Surrogate-model predictions

[estimated HSE06] monoclinic HfO2 (P21/c), nearest-neighbour configuration of the Cu interstitial and the Te_O substitutional defect (remark: shallow levels aren't counted): +2/+1 level relative to the VBM = 2.25 eV